Rough figures, taken from calculations and perturbed at random

According to approximate HSE, Ga on the Sn site neighboring a missing O atom (Ga_Sn–V_O) in rutile tin dioxide (P42/mnm, #136) has a binding energy of the complex ((Ga_Sn–V_O)^{••} from Ga_Sn^{×} + V_O^{••}, > 0 is attractive) of 1.07 eV.

At the approximate HSE level, B on the Al site neighboring a missing N atom (B_Al–V_N) in wurtzite aluminum nitride (P63mc, #186) (remark: B_Al–v_N can rearrange into a lower defect) shows a binding energy of the complex ((B_Al–V_N)^{•} from B_Al^{×} + V_N^{•}, > 0 is attractive) of 1.2 eV.

According to approximate HSE, La on the Zr site neighboring Sc on the Zr site (La_Zr–Sc_Zr) in m-zirconium dioxide (remark: the host may rearrange around La_Zr–Sc_Zr(0)) has a binding energy of the complex (neutral pair from neutral constituents, > 0 is attractive) of 1.44 eV.

According to approximate HSE, B on the Ga site neighboring C on the As site (B_Ga–C_As) in ZB gallium arsenide has a binding energy of the complex (Fermi level at the valence band maximum, > 0 is attractive) of -0.57 eV.

According to approximate HSE, the vacancy neighboring H in an interstitial position (V_Si–H_i) in diamond cubic silicon has a binding energy of the complex (neutral pair from neutral constituents, > 0 is attractive) of 2.72 eV.

According to approximate HSE, an aluminum–oxygen divacancy (V_Al–V_O) in rhombohedral perovskite LAO has a binding energy of the complex (neutral pair from neutral constituents, > 0 is attractive) of 6.13 eV.

According to approximate HSE, a S-vacancy complex (S_Ge–V_Ge) in diamond-cubic germanium has a binding energy of the complex (neutral pair from neutral constituents, > 0 is attractive) of 2.49 eV.

According to approximate HSE, Zn on the Ga site neighboring a missing In atom (Zn_Ga–V_In) in CuAu-I ordered GaInAs2 (compositionally ordered alloy) (remark: Zn_Ga–v_In(0) can rearrange into a lower defect; the host may rearrange around Zn_Ga–v_In(0); v_In can rearrange into a lower defect) has a binding energy of the complex (neutral pair from neutral constituents, > 0 is attractive) of 1.29 eV.

According to approximate HSE, Hf on the Ga site neighboring In on the Ga site (Hf_Ga–In_Ga) in beta-gallium(III) oxide has a binding energy of the complex (Fermi level at the host's own trapped hole's level, > 0 is attractive) of -0.16 eV.

According to approximate HSE, Al on the Ti site neighboring Mg on the Ti site (Al_Ti–Mg_Ti) in tetragonal STO (remark: sensitive to the host's soft mode; the perfect host can distort, which the reference lacks) has a binding energy of the complex (Fermi level at the conduction band minimum, > 0 is attractive) of -0.36 eV.

At the approximate HSE level, B on the Si site neighboring N on the O site (B_Si–N_O) in alpha-quartz silica (remark: B_Si–N_O(+2) has rearranged away from the named sites; the host may rearrange around B_Si–N_O(+2)) shows a binding energy of the complex ((B_Si–N_O)^{••} from B_Si^{•} + N_O^{•}, > 0 is attractive) of 2.36 eV.

At the approximate HSE level, Al on the Zr site neighboring a missing O atom (Al_Zr–V_O) in HfZrO4 (HZO) (Pc, #7) (compositionally ordered alloy) shows a binding energy of the complex (Fermi level at the conduction band minimum, > 0 is attractive) of -0.48 eV.